Estimates, from a fitted model

Columns: ML-estimated band-gap energy [eV]; ML-estimated bulk modulus [GPa]; ML-estimated thermal conductivity [W/(cm K)]; ML-estimated highest phonon frequency [cm-1]; ML-estimated volume per atom [Å³]
hexagonal Al₀.₄₁In₀.₀₅Ga₀.₃₇₈B₀.₁₆₂N (P6₃mc, no. 186) 4.2 201 0.076 968 10.51
Li₂Zn₃(SeO₃)₄ 5.0 37.5 0.0140 859 13.60
Gd(AgTe)3 0.68 43.9 0.00436 164 27.0
BaNb₂V₂O₁₁ 2.1 63 0.0217 992 14.98
Li0.15Ag0.85InSe2 1.3 42.9 0.0076 289 26.1
Tl₀.₀₆Ag₁.₉₄HgSiSe₄ 1.6 46.2 0.00297 440 25.1
P₀.₉₈Sb₀.₀₂ 0.44 25.1 0.142 495 20.3
Gd₃Nd₅S₁₂ 2.2 80 0.0136 327 23.1
Ba₂ZnS₂Cl₂ 3.7 39.3 0.0090 333 26.9
SrZnSeO 3.1 65 0.0243 567 20.7
Li₀.₈Na₀.₂MnPO₄ 5.5 91 0.0227 1157 10.91
Co₀.₆₆Cu₀.₃₄Cl₂ 2.7 20.2 0.0244 374 21.5
SrTa₀.₁Bi₀.₉ClO₂ 3.5 48.5 0.0114 634 19.46
MgBiClO₂ 3.7 49.4 0.0207 641 17.30
monoclinic Er₀.₇₅Eu₀.₂₅NbO₄ (C2/c, no. 15) 4.3 172 0.0286 839 12.28
Sm2MgRuO6 0.8 158 0.0294 685 11.81